ML-r²SCAN+rVV10 gives the (111) surface of Sr2Bi4Sb (#69) a surface energy per unit area of 0.45 J/m2.

ML-r²SCAN predicts that the (11-20) surface of KW3Te3 (#176) has a surface energy per unit area of 0.20 J/m2.